Values estimated by a neural network for known or invented materials.

Ga9Sn2Bi (P4/mmm, #123) | ML-r2SCAN | DOS at EF: 0.413 per eV per atom
YbCuIn (P-62m) | ML-r2SCAN | minimum Drude plasma frequency over polarization directions: 3.31 eV
Zr5Sb3Se (P6_3/mcm, #193) | ML-r2SCAN | imaginary part of the dielectric constant due to interband transitions at 0.75 eV: 51
amorphous Nb46Mg5S23Se26 | ML-r2SCAN+rVV10 (remark: a learned potential made the glass) | average coordination number Z: 7.2
Ca8Al7Cu8SnSe24 (Imm2), at 300 K | ML-r2SCAN | polycrystalline lattice thermal conductivity (100 nm grain size): 0.66 W/m-K
YBiTe3 (Pnma, #62) | ML-r2SCAN+rVV10 | vibrational contribution to the free energy at 50 K: 15.8 meV/atom
Y2CuAu (R3m) | ML-r2SCAN+rVV10 | AU: 0.66
TaNi3Zn2 (P4/mmm) | ML-r2SCAN (remark: probably metallic, and in good metals electrons carry most of the heat) | κph,min: 1.07 W/m-K
NiPtO3 (R3) | ML-r2SCAN | frequency of the uppermost LO branch as q → 0: 661 cm-1
K7TiAs7PbO24 (P-1, #2) | ML-r2SCAN | estimated Eg^dir: 3.22 eV
CaAg2In (P63/mmc) | ML-r2SCAN | imaginary part of the dielectric constant due to interband transitions at 3 eV: 6.36
a-Al0.73Sc0.27O0.249N0.834 | ML-r2SCAN with HSE06's shift (remark: a learned potential made the glass; this method failed a lab check) | n at 633 nm: 2.184
MgPdSn2 (P4_2/mmc, #131) | ML-r2SCAN+rVV10 | crystal binding energy relative to isolated atoms: 3.58 eV atom⁻¹
YRh4In3 (R-3m, #166) | ML-r2SCAN | minimum plasma frequency: 3.01 eV
SbSe2 (C2/m, #12) | ML-r2SCAN and r2SCAN+rVV10 | αel: 16.6 Å³ per formula unit
Ca2MnAl2Sb2As2 (P2_1, #4) | ML-r2SCAN+rVV10 | highest phonon frequency ω_max: 361 cm-1